Estimates, from a fitted model

Columns: ML-estimated Debye temperature [K]; ML-estimated thermal conductivity [W/(m K)]; ML-estimated incompressibility [gigapascals]
CsHfCuTe₃ | 150 0.65 27
Na₃CoP₂ | 310 2.3 34
Ga₂Pb | 160 19 47
Fe₀.₉₅₈₈Os₀.₀₆₁₂Mo₀.₈₇Ni₀.₁₁P | 510 4.3 230
CoLaSrTe₄ | 180 0.78 41
Nb₀.₈Co₀.₂ | 310 17 190
phosphorus mononitride | 530 48 59
NdRh3N | 310 18 190
LaSc₂Ge₂ | 330 4.3 72
SrCu₃Ru₄O₁₂ | 500 6.0 220
ZnCo₃ | 380 52 160
HfBi₂ | 190 11 79
NbAlIr2 (Fm-3m) | 310 17 260
Na₃CrBr₆ | 170 0.77 18
Ba8Si16Ga30 | 290 11 58
CoKLiS₂ | 270 2.2 32